Estimates, from a fitted model

# ML-estimated band gap [eV]; ML-estimated polycrystalline bulk modulus [GPa]; ML-estimated melting point [K]; ML-estimated formation enthalpy [eV atom⁻¹]; ML-estimated elastic modulus [GPa]
Cs2Hg3Ge1.8Si0.2S8, 2.79, 22.3, 910, -0.68, 30.2
Ag3 As6 Cd1 O30 Ta5, 3.35, 90, 1400, -1.97, 96
Pb0.75Mn0.25Se, 0.71, 48.4, 1200, -0.55, 54
Ho1 K1 S4 Sn1, 2.47, 28.9, 1200, -1.44, 38.1
GaTe0.05Se0.95Br7, 2.53, 9.4, 410, -0.55, 13.9
Cu1.74Rb0.25Zn1.03Sn0.99Se4, 1.13, 51, 1100, -0.55, 59
K2 S3 Zn2, 3.72, 35.7, 1300, -1.24, 47.0
NiC6N5H5O2, 3.06, 15.1, 520, -0.13, 24.8
SnSb0.15Ga1.85Se4, 1.70, 28.7, 1000, -0.61, 43.3
BaI1.4Br0.6, 5.36, 23.3, 1000, -2.28, 28.7
Br1 H2 Lu1 O5, 4.84, 51, 840, -1.35, 61
Ir1 S6 Sr3 Zn1, 1.72, 67, 1500, -1.56, 79
Zn0.84Ca0.16O, 3.51, 120, 1900, -2.03, 97
Ga1.48Cu0.5S2.52, 2.45, 62, 1400, -0.87, 78
Cs2 Si3 Te8 Zn1, 1.71, 15.6, 880, -0.55, 22.3
Ge2 Li2 O8 Se1, 4.91, 59, 1000, -1.72, 83
GaSe0.01S0.99BiO6, 4.03, 99, 1100, -1.63, 118
In1.75Ga0.25S3, 2.27, 56, 1300, -0.78, 60
BaGa1.8In0.2SiS6, 3.61, 43.0, 1300, -1.29, 59
Tl3.96Cs0.04PbSe3, 0.36, 30.6, 910, -0.40, 39.6
OsAsTe, 0.69, 136, 1600, -0.26, 234
In0.8Al0.2As0.75P0.25, 1.11, 65, 1300, -0.37, 79
In0.86Ga1.14HgSe4, 1.76, 37.1, 1100, -0.59, 48.7
Au2 Eu1 S2, 1.70, 51, 1300, -0.98, 49.1
Br5 Cs1 Pd2, 1.69, 12.7, 700, -0.89, 16.8
B2 Se5 Sr2 (space group P21/c), 2.71, 31.6, 1100, -1.13, 39.0
Cu1 Na1 Se4, 1.29, 27.3, 690, -0.39, 31.5
Hf2 N2 O1, 2.90, 213, 2800, -2.47, 250
In0.04Ga0.96P, 2.25, 85, 1600, -0.51, 131
CsTm2Cu3Te5, 0.96, 33.7, 1400, -0.97, 47.8
As1 Fe1 Mg2 O6, 2.53, 133, 1600, -2.24, 171
BiCl0.08OBr0.92, 2.75, 43.6, 880, -1.20, 57